{"compound": "monolayer ZrS3 on Cu(111)", "method": "ML-r2SCAN+rVV10 with HSE06 band edges", "remark": "this method failed a lab check", "electron barrier [eV]": 0.15}
{"compound": "ML GaTe/RuO2(110) interface", "method": "ML-r2SCAN+rVV10 with HSE06 band edges", "remark": "this method failed a lab check", "electron barrier [eV]": 1.40}
{"compound": "ML α-In2Se3 (tetrahedral In down)/Os(10-10) interface", "method": "ML-r2SCAN+rVV10 with HSE06 band edges", "remark": "this method failed a lab check", "electron barrier [eV]": 0.22}
{"compound": "ML GaTe/IrTe2 interface", "method": "ML-r2SCAN+rVV10 with HSE06 band edges", "remark": "this method failed a lab check", "electron barrier [eV]": 1.06}